Estimated by a model fitted to DFT

α-quartz SiO2, first-neighbour pair formed by substitutional Mg on the Si site and substitutional Be on the Si site by surrogate HSE06 => binding energy (positive if they attract) (Be_Si(-1) + Mg_Si(-2) → Be_Si–Mg_Si(-3)) -0.77 eV
hafnon, HfSiO4, Y_Si substitutional defect immediately neighbouring a single Ge atom replacing Si by ML-predicted HSE06 => equilibrium binding energy at mid-gap 0 eV